Properties predicted by machine learning (not calculations)

ML-r²SCAN+rVV10 gives the yttrium silver antimonide Y3Ag2Sb4 (space group C2/m) a formation energy of -0.8 eV per atom. ML-r²SCAN+rVV10 gives the cesium mercury aluminum telluride CsHg2AlTe4 (space group P1) (remark: without LO-TO splitting) a highest zone-center phonon frequency of 333 cm⁻¹. ML-r²SCAN+rVV10 predicts that the (201) surface of rhodium gallium germanide Rh5Ga2Ge (space group Pbam) has a surface energy of 2.1 J/m². ML-r²SCAN with HSE06 band edges predicts that TaSn2 on Ga2AsP(001) (remark: this method failed a lab check) has an electron barrier of 1.2 eV. ML-r²SCAN+rVV10 gives Ge3Sb6Se4S8 (space group F23) a predicted band gap of 1.2 eV. ML-r²SCAN+U, without spin-orbit coupling, over all directions predicts that the lanthanum cobalt tungsten oxide La2CoWO6 (space group P2_1/c) has a mean electron effective mass of 4 electron masses. ML-r²SCAN gives Ba9Zr13Ta3NbN29 (space group Cm) a predicted band gap of 0.0 eV. ML-r²SCAN gives the (10-11) Ca2TeF2 surface (space group P-3m1) an ionization potential of 4.3 eV.